All results below come from a machine-learned surrogate that estimates what the named method would give; none is a calculation or measurement. Some random noise has been added.

The short answer is that the ML-estimated HSE06 defect-pair binding energy for the Nb_i defect adjacent to Pt at a site normally held by Ti in anatase TiO2 (remark: all defects neutral) is 3.5 eV.
The ML-estimated HSE06 data give the pair dissociation energy (energy needed to split the neutral pair into isolated neutral defects) for Cu at a site normally held by Ga directly beside the vanadium interstitial in zinc-blende GaSb as 1.8 eV.
Evaluating the pair binding energy (energy of the isolated neutral defects minus that of the neutral pair) for the C_O substitutional defect and C on the Ce sublattice in adjacent positions in the CeO2 (Fm-3m) lattice with ML-estimated HSE06 gives 4.1 eV.
For P substituting for Te as a nearest neighbour of the Bi-on-Te substitution in ZnTe, we find the ML-estimated HSE06 neutral complex binding energy to be 0.2 eV.
For the C_i defect immediately neighbouring substitutional Si on the O site in polar orthorhombic HfO2, the binding energy (energy released when two neutral defects form a neutral pair) expected from ML-estimated HSE06 is about 2.3 eV.
Within the ML-estimated HSE06 approximation, the defect-pair binding energy for one Fe atom in an interstitial position with Ti at a site normally held by Zr as its nearest neighbour in monoclinic ZrO2 (remark: all defects neutral) takes the value 1.5 eV.
Within the ML-estimated HSE06 approximation, the binding energy (energy released when two neutral defects form a neutral pair) for one Cu atom in place of a host N atom and H at a site normally held by O side by side in orthorhombic Si2N2O takes the value 0.1 eV.
For substitutional Cd on the Be site directly beside Cl occupying one O site in BeO, the pairing energy (isolated neutral defects minus neutral pair, positive if bound) at the ML-estimated HSE06 level of theory is about 1.24 eV.
In the ML-estimated HSE06 description of the 1NN complex of the Nb_La substitutional defect with a vacancy left by a missing La atom in hexagonal La2O3, the binding energy (neutral pair relative to its separate neutral parts, positive if bound) is 4.8 eV.
